# Machine-learning estimates

ML-r2SCAN meta-GGA predicts that a neutral N vacancy in ScHf2N3 (space group C2/m) has a total magnetic moment change ΔM upon vacancy formation of 0.001 μB. ML-r2SCAN meta-GGA gives a neutral vacancy on the Ni sublattice in Heusler Ni$_2$ZrAl a total magnetic moment change ΔM upon vacancy formation of -0.003 μB. ML-r2SCAN meta-GGA gives a neutral vacancy on the O sublattice in triclinic Rb$_2$ZrGe$_2$O$_7$ (space group P$\bar{1}$) a total magnetic moment change ΔM upon vacancy formation of -0.001 μB. ML-r2SCAN meta-GGA gives a neutral vacancy on the Sn sublattice in rhombohedral Ti$_{25}$Ni$_{27}$Sn$_{26}$ (space group R3) a total magnetic moment change ΔM upon vacancy formation of 0.007 μB. ML-r2SCAN meta-GGA gives a neutral Co vacancy in InCoPt2 (space group I4/mmm) a total magnetic moment change ΔM upon vacancy formation of -2.461 μB. ML-r2SCAN meta-GGA gives a neutral vacancy on the C sublattice in orthorhombic ZrHf$_3$C$_4$ (space group Cmmm) a total magnetic moment change ΔM upon vacancy formation of 0.002 μB. ML-r2SCAN meta-GGA gives a neutral vacancy on the Rh sublattice in tetragonal WMo$_4$Rh$_5$ (space group P4/mmm) a total magnetic moment change ΔM upon vacancy formation of 0.001 μB. ML-HSE06 hybrid DFT gives a neutral vacancy on the O sublattice in orthorhombic SrPbGeO$_4$ (space group P2$_1$2$_1$2$_1$) a total magnetic moment change ΔM upon vacancy formation of 0.001 μB. ML-r2SCAN+rVV10 gives a neutral Te vacancy in Sr3Ge4Te (space group I4/mcm) a total magnetic moment change ΔM upon vacancy formation of 0.002 μB. ML-HSE06 hybrid DFT gives a neutral vacancy on the O sublattice in monoclinic Sn$_3$WO$_6$ (space group C2/c) a total magnetic moment change ΔM upon vacancy formation of 0.001 μB. ML-r2SCAN meta-GGA gives a neutral Pb vacancy in Pb4PtRu3O14 (space group R-3m) a total magnetic moment change ΔM upon vacancy formation of 0.008 μB. ML-r2SCAN meta-GGA predicts that a neutral vacancy on the N sublattice in rhombohedral HgBe$_{10}$C$_4$N$_2$ (space group R$\bar{3}$m) has a total magnetic moment change ΔM upon vacancy formation of 0.006 μB. ML-r2SCAN+rVV10 predicts that a neutral Pt vacancy in Pd3Pt3Sn2Bi4 (space group C2/m) has a total magnetic moment change ΔM upon vacancy formation of 0.002 μB. ML-r2SCAN meta-GGA gives a neutral vacancy on the Co sublattice in tetragonal Hf$_4$Co$_3$ (space group I4/mmm) a total magnetic moment change ΔM upon vacancy formation of -1.168 μB. ML-r2SCAN meta-GGA gives a neutral vacancy on the N sublattice in monoclinic Na$_4$ScHf$_2$N$_5$ (space group P2$_1$/c) a total magnetic moment change ΔM upon vacancy formation of 0.010 μB. ML-r2SCAN meta-GGA predicts that a neutral vacancy on the Ge sublattice in tetragonal Y$_5$AuGe$_4$ (space group I4/m) has a total magnetic moment change ΔM upon vacancy formation of -0.001 μB.